Approximate values from a learned model for possibly hypothetical materials.

Within ML-r2SCAN meta-GGA, SrMg3Au2 (space group P6/mmm) is found to have a least unscreened plasma energy over polarisations of 4.1 eV. In3Ga2Sb3 (space group P-1) was studied in ML-r2SCAN meta-GGA, where its least unscreened plasma energy over polarisations equals 2.9 eV. Sn3Pd12Sb (space group P4/mmm) was studied in ML-r2SCAN meta-GGA, where its least unscreened plasma energy over polarisations equals 2.0 eV. Within ML-r2SCAN meta-GGA, CuSi6Ag2Au9 (space group I4mm) is found to have a least unscreened plasma energy over polarisations of 3.6 eV.